Estimates for ideal, clean interfaces

Crystal & Method & Remark & Work of separation W$_{sep}$ [J/m2] \\
\hline
Fd-3m NdPt2(110) on Pnma NdRhO3(100) & ML-predicted r2SCAN+rVV10 & this method failed a lab check: work of separation & 3.45 \\
Au(100) grown on CuTe(001) & ML-predicted r2SCAN+rVV10 & - & 0.89 \\
YB$_{12}$(111) grown on SrMg$_2$Sb$_2$(0001) & ML-predicted r2SCAN+rVV10 & this method failed a lab check: work of separation & 1.65 \\
CaI$_2$(0001) grown on La$_2$O$_2$S(01-11) & ML-predicted r2SCAN+rVV10 & - & 0.23 \\
P42/mnm IrO2(110) on P63/mmc NbSe2(0001) & ML-predicted r2SCAN+rVV10 & - & 0.51 \\
Ag$_2$SiO$_3$(011) grown on Cu$_2$CdSiTe$_4$(110) & ML-predicted r2SCAN+rVV10 & - & 1.23 \\
Fm-3m ThSe(100) on I-42d MgSiAs2(001) & ML-predicted r2SCAN+rVV10 & this method failed a lab check: work of separation & 1.23 \\
SrNbO$_3$(101) grown on ZrSi$_2$(010) & ML-predicted r2SCAN+rVV10 & - & 2.56 \\